A fitted model's guesses for known or invented materials

## BrNTh (space group P4/nmm), (001) surface
ML-DFT (r2SCAN) results
ΔE_NH3* (r2SCAN): -0.49 eV

## Lu3O6Rh (space group R-3), (12-32) surface
an ML model of the study of adsorption in HSE06 (starting from r2SCAN's structures) results
OH adsorption energy (HSE06): -0.53 eV

## AlC2NbTi2 (space group P63/mmc), (10-10) surface
ML-RPBE results
DFT-RPBE adsorption energy E_ads of Cl: -1.94 eV

## AlMoSn (space group P3212), (11-21) surface
an ML model of the study of adsorption in HSE06+D4 (starting from r2SCAN's structures) results
adsorption energy of hydrogen from HSE06 with the D4 dispersion correction: -0.78 eV